Machine-learning estimates, not calculations

cubic YB<sub>12</sub>(100) on a cubic HfN(100) substrate was studied in estimated r2SCAN+rVV10, where its work of interfacial separation equals 3.12 J/m².
Within estimated r2SCAN+rVV10, C2/m TaSb2(10-1) on I4/mcm Ta2B(101) is found to have a work of interfacial separation of 2.47 J/m².
tetragonal Nb<sub>5</sub>Se<sub>4</sub>(100) on a tetragonal Ta<sub>2</sub>Se(001) substrate was studied in estimated r2SCAN+rVV10, where its work of interfacial separation equals 0.3 J/m².
hexagonal Ru<sub>7</sub>B<sub>3</sub>(10-10) on a rock-salt HoN(100) substrate was studied in estimated r2SCAN+rVV10 (remark: this method failed a lab check: work of separation), where its work of interfacial separation equals 3 J/m².
Within estimated r2SCAN+rVV10, perovskite CaSnO<sub>3</sub>(001) on a hexagonal Si<sub>3</sub>N<sub>4</sub>(10-10) substrate is found to have a work of interfacial separation of 2.33 J/m².
Within estimated r2SCAN+rVV10, R-3m PtTe(0001) on Pmmn TaNi3(100) is found to have a work of interfacial separation of 2.09 J/m².
bcc W(100) on a monoclinic Ir<sub>4</sub>Si<sub>5</sub>(100) substrate was studied in estimated r2SCAN+rVV10, where its work of interfacial separation equals 4.76 J/m².
Within estimated r2SCAN+rVV10, cubic InP(110) on an orthorhombic LaScO<sub>3</sub>(001) substrate is found to have a work of interfacial separation of 1.32 J/m².